- monoclinic Sc₂S₃ (discandium trisulfide) (space group C2/m): ML-r2SCAN+rVV10 shear modulus 42.3 GPa
- monoclinic Ni₂La₃Si₄ (space group C2/m): ML-DFT-r2SCAN shear modulus 51 GPa
- orthorhombic Al₅Dy₃ (space group Cmmm): ML-DFT-r2SCAN shear modulus 48.0 GPa
- Y18TeC6Se2S9 (space group C2/m): ML-DFT-r2SCAN shear modulus 68 GPa
- trigonal InAlTiMgHf₆ (space group P3̄m1): ML-DFT-r2SCAN shear modulus 55 GPa
- AcFeGe2O7 (space group P3121): ML-r2SCAN+U shear modulus 44.8 GPa
- TaNb2Mn3 (space group P4/mmm): ML-DFT-r2SCAN shear modulus 115 GPa
- tetragonal Sn₂MgLa (space group I4₁/amd): ML-DFT-r2SCAN shear modulus 32.6 GPa
- monoclinic AlCoY₄ (space group P2₁/m): ML-DFT-r2SCAN shear modulus 25.0 GPa
- orthorhombic VTi₂C₂ (space group Cmcm): ML-DFT-r2SCAN shear modulus 142 GPa
- tetragonal CdLa₂Sr₆ (space group P4₂/mnm): ML-r2SCAN+rVV10 shear modulus 9.6 GPa
- gittinsite (ZrCaSi₂O₇): ML-r2SCAN+rVV10 shear modulus 66 GPa